Neural-network predictions for materials that may not exist

Compound	Symmetry	Case	Method	Remark	Result
Sc$_{3}$InN	Pm$\bar{3}$m	-	ML-GGA-PBEsol	-	resistivity at 300 K 19.6 μΩ cm
LaInO$_{3}$(001)/AlP(110) interface	-	-	ML-r2SCAN+rVV10 with HSE06 band edges	-	valence offset (film less substrate) -1.79 eV
LaTaO$_{4}$	P2$_{1}$/c	point defect Ni$_\text{i}$	an ML model of the study of a defect (r2SCAN, against HSE06's band edges)	further charges may be stable	defect's formation energy in mid-gap, under the growth that favours it 0.75 eV
WPt$_{2}$Ag	R$\bar{3}$m	-	ML-r²SCAN	-	plasma frequency 6.54 eV
melt-quenched amorphous Si$_{0.78}$Mg$_{0.22}$O$_{x}$N$_{y}$ (N/(N+O) = 0.17)	-	-	ML-r²SCAN	a learned potential made the glass	predicted gap with tail states 3.75 eV
NbB(010)/tetragonal PbTiO$_{3}$(210), fit 2	-	-	ML-r2SCAN+rVV10 with HSE06 band edges	this method failed a lab check	electron barrier 0.40 eV
Mg$_{2}$SnHgGe$_{4}$Se$_{8}$	R3m	-	ML-r2SCAN+rVV10	without LO-TO splitting	highest zone-center phonon frequency 276 cm⁻¹
AlCo2WO7	P-1	temperature: 300	ML-r²SCAN	-	mean lattice thermal conductivity with one isotope of each element at 300 K by the Boltzmann equation in r2SCAN 5.8 W/(m K)
Bi(HMoO$_{3}$)(MoO$_{3}$)	Cc	point defect N$_\text{O}$	ML-DD-RSH-CAM	further charges may be stable	transition level above valence band (0/-1) 0.67 eV
La$_{2}$Si$_{3}$O$_{9}$	C2/m	(100) surface, from the bulk band edges	ML-HSE06	-	ionization potential 7.27 eV
Y6Mg23As	Fm-3m	(111) surface	ML-r2SCAN+rVV10	-	work function 3.66 eV
Li$_{3}$SbO$_{4}$	C2/c	temperature: 300 K	ML-r²SCAN	-	isotopically pure lattice thermal conductivity 4.2 W/(m K)
Ti3Au on amorphous HfSiO4	-	-	ML-r²SCAN	a learned potential made the glass	unrelaxed work of separation 2.34 J/m²
Mg$_{2}$GeTeSe$_{2}$	R$\bar{3}$m	-	ML-r2SCAN+rVV10	-	mean linear thermal expansion at 300 K 19.8 ppm/K
AlWReO$_{8}$	P3m1	-	ML-r2SCAN+rVV10	-	mean electron effective mass 7.4 electron masses
Na$_{2}$MgP$_{2}$S$_{6}$	P2$_{1}$/c	-	ML-r2SCAN+rVV10	-	hole mass 1.98 m_e
BaZnGa	C2/m	-	ML-r²SCAN	-	plasma frequency 3.27 eV
W	Pm-3n	dilute Mn solute	ML-r²SCAN	-	heat of solution from its element 0.48 eV
Cd$_{7}$In$_{4}$Bi$_{3}$Sb$_{2}$O$_{8}$	Pmm2	-	ML-r2SCAN+rVV10	-	bulk modulus 62 GPa
Rb$_{6}$Nb$_{3}$GaAg$_{3}$Se$_{13}$	P$\bar{1}$	(10$\bar{1}$) surface	ML-r2SCAN+rVV10	-	ionization potential 4.08 eV
GdIr$_{2}$Rh$_{2}$	P4/nmm	(101) surface	ML-r²SCAN	-	work function 3.63 eV
amorphous Si83Cu17 oxynitride with 20% N	-	-	ML-r²SCAN	a learned potential made the glass	static dielectric constant 5.47
Li$_{2}$ZnGa$_{2}$Pd	Pmn2$_{1}$	-	ML-r²SCAN	-	formation energy -0.42 eV per atom
BaCu$_{2}$GeSeS$_{3}$	P1	-	ML-HSE06	-	predicted band gap 2.15 eV